Estimates from a network trained on simulations for real and hypothetical materials (not simulated directly)

At the ML-r²SCAN level, Na2ZnCu3Pt2Pb2 (space group P3m1) shows a universal anisotropic index of 2.2. At the ML-r²SCAN level, the La-Mg-In-Sn compound LaMg$_{2}$InSn (space group Immm) shows a universal anisotropic index of 0.4. At the ML-r²SCAN level, Ba2MgAgP (space group P4/mmm) shows a universal anisotropic index of 1.2. At the ML-r²SCAN level, Y3Rh4Ga2 (space group C2/m) shows a universal anisotropic index of 1.1. According to ML-r²SCAN, La5Rh2Ga (space group I4/mcm) has a universal anisotropic index of 0.7. At the ML-r²SCAN level, CoNi4Ru (space group P-1) shows a universal anisotropic index of 0.6. According to ML-r2SCAN+rVV10, K6In2H4C2S5N2 (space group P-1) has a universal anisotropic index of 0.6. According to ML-r²SCAN, Mg2Zr3Ni4Ag6 (space group Pca21) has a universal anisotropic index of 0.5.